ML-r2SCAN+rVV10 predicts that Ga2GeSe6 (space group C2/c) has a bulk modulus of 22 GPa.